{"formula": "Nb3Zr on amorphous Al2O3", "xc": "ML-r²SCAN", "remark": "a learned potential made the glass; this method failed a lab check", "effective workfunction Φ_eff [eV]": 3.8}
{"formula": "Hf3Re gate on a-HfSiO4", "xc": "ML-r²SCAN", "remark": "a learned potential made the glass; this method failed a lab check", "effective workfunction Φ_eff [eV]": 3.9}
{"formula": "AuSr on amorphous HfSiO4", "xc": "ML-r²SCAN", "remark": "a learned potential made the glass; this method failed a lab check", "effective workfunction Φ_eff [eV]": 3.7}
{"formula": "Nb3Lu gate on a-ZrO2", "xc": "ML-r²SCAN", "remark": "a learned potential made the glass; this method failed a lab check", "effective workfunction Φ_eff [eV]": 3.7}
{"formula": "Ti3Ni on amorphous Al2O3", "xc": "ML-r²SCAN", "remark": "a learned potential made the glass; this method failed a lab check", "effective workfunction Φ_eff [eV]": 3.7}
{"formula": "crystalline Al3TaN4 on amorphous Al2O3", "xc": "ML-r²SCAN", "remark": "a learned potential made the glass; this method failed a lab check", "effective workfunction Φ_eff [eV]": 3.8}
{"formula": "largely disordered PbW gate on a-Al2O3", "xc": "ML-r²SCAN", "remark": "a learned potential made the glass; this method failed a lab check", "effective workfunction Φ_eff [eV]": 4.1}
{"formula": "largely disordered La gate on a-ZrO2", "xc": "ML-r²SCAN", "remark": "a learned potential made the glass; this method failed a lab check", "effective workfunction Φ_eff [eV]": 3.6}
{"formula": "Mo3Ba gate on a-SiO2", "xc": "ML-r²SCAN", "remark": "a learned potential made the glass; this method failed a lab check", "effective workfunction Φ_eff [eV]": 2.9}
{"formula": "W3La gate on a-HfO2, with 4.5 O/nm² at the interface", "xc": "ML-r²SCAN", "remark": "a learned potential made the glass; this method failed a lab check", "effective workfunction Φ_eff [eV]": 3.4}
{"formula": "crystalline Au3Ta gate on a-Al2O3", "xc": "ML-r²SCAN", "remark": "a learned potential made the glass; this method failed a lab check", "effective workfunction Φ_eff [eV]": 4.6}
{"formula": "BiRu gate on a-HfO2", "xc": "ML-r²SCAN", "remark": "a learned potential made the glass; this method failed a lab check", "effective workfunction Φ_eff [eV]": 4.4}